Rough figures, taken from calculations and perturbed at random.

As for vacancy-assisted diffusion of substitutional lithium on zinc sites in wurtzite ZnO (triply negative) (remark: The guest and the vacancy have formal charges of one sign, so they may repel, and be kept together only by the definition), the Em in the (0 0 1) plane with approximate hybrid DFT (HSE06) comes out at 1.05 eV.
Entry for a film of BaAu₂P₄(001) on gallium arsenide (110): approximate r2SCAN+rVV10 with HSE06 band edges barrier height for electrons going from GaAs to BaAu₂P₄ = -1.29 eV.
Using approximate r2SCAN (Ansatz, unrelaxed, k points: 4), we find that the segregation energy relative to the bulk for a-Ti₀.₅₀Si₀.₅₀/Si (contact sample 26, dopant: B_Si, plane 3, site 2, NN: 4 Si) is -0.73 eV.
For a system consisting of Co₃Hf on a zirconia substrate (remark: a learned potential made the glass), the approximate DFT (r2SCAN) unrelaxed Wad is about 2.82 J m-2.
What does approximate dielectric-dependent hybrid with spin–orbit coupling give for the barrier height for electrons going from PbSnO₃ to SrZr₀.₇₅Hf₀.₂₅O₃ of the lead metastannate/SrZr₀.₇₅Hf₀.₂₅O₃ interface, pseudomorphic on SrHf₀.₇₅Ti₀.₂₅O₃(001) (remark: this method failed a lab check: barrier for electrons)? 2.00 eV.
At the approximate hybrid DFT (HSE06) level, the pairing energy for Fermi energy at mid-gap (> 0 is attractive) for the vacancy-phosphorus pair (VO–PGe) in alpha-quartz GeO₂ (P3₁21) is about -1.45 eV.
As for the hydrogen-niobium pair (Hᵢ–Nb(Zr)) in monoclinic ZrO₂, the pairing energy for Fermi energy at mid-gap (> 0 is attractive) with approximate hybrid DFT (HSE06) comes out at -0.4 eV.
The entry for a zirconium nitride chloride/germanium selenide heterobilayer (remark: unreliable, as it has next to no gap) records the approximate r2SCAN+rVV10 with HSE06 band edges barrier height for electrons going from GeSe to ZrNCl as -1.37 eV.
The predicted pairing energy for neutral pair from neutral constituents (> 0 is attractive) for the nitrogen-boron pair (NO–BSi) in zircon-type HfSiO₄, using approximate hybrid DFT (HSE06), is 1.75 eV.
